Surrogate-model predictions

## Pm-3m HoTl(110) on Fm-3m CoSi2(111)
ML-estimated r2SCAN+rVV10 results
interfacial work of separation: 2.6 J/m2

## Cmcm YGe(111) on P-6m2 LiPd(0001)
ML-estimated r2SCAN+rVV10 results
interfacial work of separation: 2.6 J/m2

## orthorhombic Pd<sub>7</sub>Se<sub>4</sub>(110) deposited on hexagonal Mo<sub>2</sub>GaC(0001)
ML-estimated r2SCAN+rVV10 results
interfacial work of separation: 3.8 J/m2

## Cmcm ZrSi2(001) on P-3m1 BaMg2P2(0001)
ML-estimated r2SCAN+rVV10 results
remark: this method failed a lab check: work of separation
interfacial work of separation: 1 J/m2

## cubic Sc<sub>3</sub>InN(111) deposited on L12 ScRh<sub>3</sub>(111)
ML-estimated r2SCAN+rVV10 results
interfacial work of separation: 4 J/m2

## trigonal Co<sub>2</sub>AlSi<sub>2</sub>(0001) deposited on C15 YNi<sub>2</sub>(111)
ML-estimated r2SCAN+rVV10 results
interfacial work of separation: 3.4 J/m2

## P-43m Cu3NbS4(100) on Pm-3m KMgH3(100)
ML-estimated r2SCAN+rVV10 results
interfacial work of separation: 0.7 J/m2

## MAX-phase Zr<sub>2</sub>InN(0001) deposited on hexagonal HfB<sub>2</sub>(0001)
ML-estimated r2SCAN+rVV10 results
interfacial work of separation: 7.8 J/m2

## HfO<sub>2</sub>(010) (Pbca) deposited on cubic LiBr(110)
ML-estimated r2SCAN+rVV10 results
interfacial work of separation: 1.4 J/m2

## fcc Ac(111) deposited on tetragonal FePt(001)
ML-estimated r2SCAN+rVV10 results
interfacial work of separation: 3.2 J/m2

## hexagonal Ti<sub>5</sub>Si<sub>3</sub>(10-10) deposited on CrB-type TaB(001)
ML-estimated r2SCAN+rVV10 results
interfacial work of separation: 4.6 J/m2

## Pm-3m KTaO3(110) on P63/mmc CuScO2(11-20)
ML-estimated r2SCAN+rVV10 results
interfacial work of separation: 1.3 J/m2